Surrogate-model predictions

crystal  symmetry  system  method  remark  result
w-AlN  -  As on N's site next to interstitial N  ML-predicted HSE06  shallow levels aren't counted  +3/+2 charge-state transition energy above the VBM 0.95 eV
low quartz (SiO2)  -  nearest-neighbour pair of an interstitial N atom and substitutional Zr on the Si site  estimated HSE06  shallow levels aren't counted  transition level above valence band (0/-1) 3.77 eV
4H-SiC  -  Ni_i defect directly beside an extra Ni atom between lattice sites  ML-estimated HSE06  shallow levels aren't counted  ε(+2/+1) referenced to the valence band edge 0.51 eV
monoclinic HfO2  -  complex of substitutional beryllium on the hafnium sublattice and a N_i interstitial  ML-predicted HSE06  shallow levels aren't counted  energy of the +1/0 transition above the valence band top 2 eV
bixbyite In2O3  -  Fe-on-In substitution next to As on the O sublattice  estimated HSE06  shallow levels aren't counted  transition level above valence band (+4/+2) 1.44 eV
diamond (carbon)  -  complex formed by an O interstitial and substitutional vanadium  ML-predicted HSE06 hybrid DFT  shallow levels aren't counted  transition level above valence band (+1/0) 2.43 eV
zinc-blende GaSb  -  Mn_Ga-V_Sb complex  ML-HSE06  shallow levels aren't counted  thermodynamic -1/-2 level above the valence band 0.59 eV
β-Ga2O3  -  substitutional S on the O sublattice next to a Mn atom at an interstitial site  estimated HSE06  shallow levels aren't counted  transition level above valence band (+3/+2) 1.43 eV
HfZrO4  Pc  Sc_Zr substitutional defect in the first coordination shell of substitutional B on the Hf site, an ordered alloy  ML-predicted HSE06  shallow levels aren't counted  ε(-2/-3) − E_V 5.37 eV
cubic BN  -  1NN complex of one Be atom in an interstitial position with Zr substituting for B  estimated HSE06  shallow levels aren't counted  transition level for +3/+1 relative to the VBM 2.72 eV
wurtzite GaN  -  Fe-on-Ga substitution directly beside one Ga atom in an interstitial position  ML-HSE06  shallow levels aren't counted  +2/0 thermodynamic level (from VBM) 2.62 eV
zircon, ZrSiO4  -  substitutional F on the O site and Ge substituting for Zr side by side  ML-predicted HSE06  shallow levels aren't counted  thermodynamic -1/-3 level above the valence band 6 eV
zinc-blende InP  -  Fe at a site normally held by In and C at a site normally held by P side by side  estimated HSE06  shallow levels aren't counted  transition level above valence band (0/-1) 0.18 eV
monoclinic ZrO2  -  Ba on Zr's site next to C on O's site  ML-HSE06  shallow levels aren't counted  location of ε(+6/+4) above the valence band edge 0.6 eV
α-Al2O3  -  W in place of one Al atom next to an extra, interstitial H atom  ML-estimated HSE06  shallow levels aren't counted  +1/0 charge-state transition energy above the VBM 4.5 eV
rutile GeO2  -  nearest-neighbour pair of In substituting for Ge and N at a site normally held by O  ML-estimated HSE06  shallow levels aren't counted  thermodynamic charge transition level (+3/+2) from the valence band 0.75 eV